## VAuGe4 in P4/mmm, No. 123
ML-r²SCAN results
bulk modulus K: 96 GPa

## In0.875Al0.125P/Si0.09375Ge0.90625 on GaAs(001)
ML-HSE06+SOC results
remark: this method failed a lab check
conduction band offset of Si0.09375Ge0.90625 with respect to In0.875Al0.125P: -0.05 eV

## Cd4TeSeS2 in P-1, No. 2
ML-r²SCAN+rVV10 results
remark: without LO-TO splitting
highest Γ-point phonon frequency: 278 cm-1

## amorphous Ti53Si28La19 oxide
an ML model of a learned potential results
density: 4.21 g/cm^3

## film of ZrS(001) [P4/nmm] on Al2O3(0001) [R-3c]
ML-r²SCAN+rVV10 results
remark: this method failed a lab check
interface separation energy: 0.76 J m⁻²

## Zr2GeO6 in Pbcn, No. 60, (1 0 0) face
ML-r²SCAN results
γ_surf: 1.39 J m⁻²

## CaSc2Se4 in Pnma, No. 62
ML-HSE results
optical dielectric constant: 7.14

## SrAgInF6 in P42nm, No. 102
ML-r²SCAN and HSE06 results
low-frequency dielectric constant: 6.42

## amorphous Sc0.9Zn0.1O1.45 on Ga2AsP
ML-r²SCAN with hybrid band edges results
remark: a learned potential made the glass; this method failed a lab check
conduction band offset of Sc0.9Zn0.1O1.45 with respect to Ga2AsP: 1.50 eV

## MgCd3Ge4P8 in Fddd, No. 70, interstitial Cd (Cd_i) diffusion, ion charge: 2, path: the easiest
ML-r²SCAN on a learned potential's paths results
migration barrier Em: 0.31 eV

## AlZn3 in P63/mmc, No. 194, (10-10) face
ML-r²SCAN results
γ_surf: 0.73 J m⁻²

## Cu2BiSbO6 in P2/c, No. 13, (1 1 -1) face
ML-r²SCAN results
valence band maximum below the vacuum level: 5.64 eV

## Ca2SnSe4 in Pnma, (121) surface
ML-r²SCAN results
valence band maximum below the vacuum level: 5.54 eV

## HfO(C2O4) in Pnma, No. 62, (C_O + O_C) defect complex, charge: 0
ML-r²SCAN+rVV10 results
formation energy of a close antisite pair: 7.54 eV

## Ta2Si2Ru7C2 in P4/mmm, No. 123, (1 0 1) face
an ML model of the study of adsorption in HSE06 (starting from r²SCAN's structures) results
adsorption energy E_ads of OH calculated with the HSE06 hybrid functional: -1.22 eV

## C11H10N2O2S2 in P-1, neutral C vacancy, C-rich
ML-r²SCAN results
energy of formation: 0.28 eV

## Ba2CdGe3 in Fmmm, No. 69, (2 1 0) face
ML-r²SCAN results
work function φ: 3.17 eV

## NbNi3Se5 in Pnma, No. 62
ML-r²SCAN+rVV10 results
ωp: 1.64 eV

## InGa2Te4 in P4/nnc, No. 126, (1 0 0) face, from the bulk band edges
ML-r²SCAN results
valence band maximum below the vacuum level: 5.48 eV

## BaHBr3O9 in P21/c, No. 14, O vacancy
ML-r²SCAN with HSE06 band edges results
remark: further charges may be stable
(0/+1) donor level above the valence band: 1.69 eV

## amorphous Ta59Si38La3 oxynitride with 40% N
ML-r²SCAN results
remark: a learned potential made the glass
formation energy E_f: -2.11 eV/atom

## CaHfTeO6 in P-31c, No. 163
ML-r²SCAN results
remark: without LO-TO splitting
highest Γ-point phonon frequency: 707 cm-1

## (B2O3)0.299(Al2O3)0.276(MgO)0.425 glass
ML-r²SCAN with HSE06's shift results
remark: a learned potential made the glass; this method failed a lab check
predicted Tauc bandgap Eg: 6.13 eV

## Si4C3PF in Pnma, No. 62
ML-r²SCAN results
predicted band-gap energy: 1.91 eV

## Al19Te13Se42S26 glass (at.%)
ML-r²SCAN results
remark: a learned potential made the glass
static dielectric constant: 12.4

## WRu in Pmma, No. 51, (1 0 1) face
ML-RPBE results
RPBE-calculated oxygen adsorption energy ΔE_O*: -1.22 eV

## BaPtAl4 in Pmma, No. 51
ML-r²SCAN results
ωp: 3.15 eV

## In0.5Ga0.5P/In0.3125Ga0.6875As0.125P0.8125Sb0.0625 on GaAs(001)
ML-HSE06+SOC results
remark: this method failed a lab check
valence band offset of In0.5Ga0.5P with respect to In0.3125Ga0.6875As0.125P0.8125Sb0.0625: -0.28 eV

## Ba2YF2 in I4/mmm, No. 139, (1 0 3) face
ML-r²SCAN+rVV10 results
work function φ: 2.47 eV

## RuAl(110)/1L SnSe
ML-r²SCAN+rVV10 with HSE06 band edges results
remark: this method failed a lab check
n-SBH: 0.69 eV

## RuTaO5 in P21/c, (100) surface
ML-r²SCAN+rVV10 results
valence band maximum below the vacuum level: 7.16 eV

## CrRu2 in Cmcm, No. 63, (1 1 0) face
ML-r²SCAN+rVV10 results
γ_surf: 2.98 J m⁻²